Task: estimate the ML-r²SCAN with HSE06's shift result for glassy GeSeS (atomic ratio Ge:Se:S = 25:49:26) (remark: a learned potential made the glass; this method failed a lab check).
Answer: predicted Tauc gap 1.9 eV

Q: What does ML-r²SCAN with HSE06's shift give for glassy Mg–K–O–N (49.4 at.% Mg, 9.4 at.% K, 15.2 at.% O and 25.9 at.% N) (remark: a learned potential made the glass; this method failed a lab check)?
A: The predicted Tauc gap is 2.2 eV.

Task: estimate the ML-r²SCAN with HSE06's shift result for glassy SnGeTe (atomic ratio Sn:Ge:Te = 31:15:54) (remark: a learned potential made the glass; this method failed a lab check).
Answer: predicted Tauc gap 0.4 eV

Task: estimate the ML-r²SCAN with HSE06's shift result for glassy GaSnTe (atomic ratio Ga:Sn:Te = 30:23:47) (remark: a learned potential made the glass; this method failed a lab check).
Answer: predicted Tauc gap 0.6 eV

Q: What does ML-r²SCAN with HSE06's shift give for glassy Ta–Ba–Hf–O (24.4 at.% Ta, 3.7 at.% Ba, 2.4 at.% Hf and 69.5 at.% O) (remark: a learned potential made the glass; this method failed a lab check)?
A: The predicted Tauc gap is 4.7 eV.

Q: What does ML-r²SCAN with HSE06's shift give for glassy Si–Ca–Ge–O (17 at.% Si, 10.7 at.% Ca, 9.2 at.% Ge and 63.1 at.% O) (remark: a learned potential made the glass; this method failed a lab check)?
A: The predicted Tauc gap is 5.5 eV.

Task: estimate the ML-r²SCAN with HSE06's shift result for glassy AlSbTeSe (atomic ratio Al:Sb:Te:Se = 7:27:32:34) (remark: a learned potential made the glass; this method failed a lab check).
Answer: predicted Tauc gap 0.9 eV

Task: estimate the ML-r²SCAN with HSE06's shift result for glassy GaGeTe (atomic ratio Ga:Ge:Te = 23:27:50) (remark: a learned potential made the glass; this method failed a lab check).
Answer: predicted Tauc gap 0.7 eV

Q: What does ML-r²SCAN with HSE06's shift give for glassy Ba–Ta–Al–O (23.4 at.% Ba, 12.7 at.% Ta, 3.6 at.% Al and 60.4 at.% O) (remark: a learned potential made the glass; this method failed a lab check)?
A: The predicted Tauc gap is 5.1 eV.

Task: estimate the ML-r²SCAN with HSE06's shift result for glassy La–Y–Al–O (19.2 at.% La, 11.2 at.% Y, 9.6 at.% Al and 60 at.% O) (remark: a learned potential made the glass; this method failed a lab check).
Answer: predicted Tauc gap 5.3 eV

Q: What does ML-r²SCAN with HSE06's shift give for glassy KAsSe (atomic ratio K:As:Se = 11:54:35) (remark: a learned potential made the glass; this method failed a lab check)?
A: The predicted Tauc gap is 1.4 eV.

Q: What does ML-r²SCAN with HSE06's shift give for amorphous As19In5Te41Se35 (remark: a learned potential made the glass; this method failed a lab check)?
A: The predicted Tauc gap is 0.8 eV.